Machine-learning estimates, not calculations

When a ZrAl3(001) (I4/mmm)/MgH2(100) (P42/mnm) junction is calculated with ML-predicted r²SCAN+rVV10 (remark: this method failed a lab check: work of separation), the work of separation is 1.02 J/m2.
We ran ML-predicted r²SCAN+rVV10 on a ZrB12(110) (Fm-3m)/Cs2P3(001) (Fmmm) junction (remark: this method failed a lab check: work of separation) and found that its work of separation is 0.57 J/m2.
We ran ML-predicted r²SCAN+rVV10 on a LaPd3(100) (Pm-3m)/InGaAs2(001) (P-4m2) [zincblende (100)] junction (remark: this method failed a lab check: work of separation) and found that its work of separation is 2 J/m2.
We ran ML-predicted r²SCAN+rVV10 on P63/mmc Er(0001) on Fd-3m LuIr2(110) and found that its work of separation is 4.44 J/m2.
We ran ML-predicted r²SCAN+rVV10 on a CoGa(111) (Pm-3m)/RuO2(100) (P42/mnm) junction and found that its work of separation is 2.75 J/m2.
When a CoSi(100) (P213)/TiH2(101) (I4/mmm) junction is calculated with ML-predicted r²SCAN+rVV10, the work of separation is 2.47 J/m2.
We ran ML-predicted r²SCAN+rVV10 on Pmmn RuB2(110) on P63/mmc Ti2AlC(0001) and found that its work of separation is 5.62 J/m2.
When a Na(110) (Im-3m)/ZnSnAs2(110) (I-42d) junction is calculated with ML-predicted r²SCAN+rVV10 (remark: this method failed a lab check: work of separation), the work of separation is 1.31 J/m2.
When a TeO3(01-12) (R-3c)/GdGaO3(110) (Pnma) junction is calculated with ML-predicted r²SCAN+rVV10, the work of separation is 2.98 J/m2.
When a Na(110) (Im-3m)/LuNiSb(110) (F-43m) junction is calculated with ML-predicted r²SCAN+rVV10 (remark: this method failed a lab check: work of separation), the work of separation is 0.98 J/m2.
We ran ML-predicted r²SCAN+rVV10 on Pmn21 WTe2(001) on R-3m SrNiF6(11-20) (remark: this method failed a lab check: work of separation) and found that its work of separation is 0.51 J/m2.
We ran ML-predicted r²SCAN+rVV10 on an AlF3(0001) (R-3c)/CdAs2(100) (I4122) junction and found that its work of separation is 0.79 J/m2.
When Ce(001)/NbO(110) (niobium monoxide structure) is calculated with ML-predicted r²SCAN+rVV10 (remark: this method has passed no lab check, and failed one on pairs that react), the work of separation is 3.38 J/m2.
When a NiSb2(010) (Pnnm)/Ag(100) (Fm-3m) junction is calculated with ML-predicted r²SCAN+rVV10, the work of separation is 1.41 J/m2.
We ran ML-predicted r²SCAN+rVV10 on I-42d SiO2(001) on P-3m1 Pr2O3(0001) and found that its work of separation is 2.41 J/m2.
We ran ML-predicted r²SCAN+rVV10 on R-3c Ti2O3(01-12) on Pm-3n Nb3Sn(100) and found that its work of separation is 2.62 J/m2.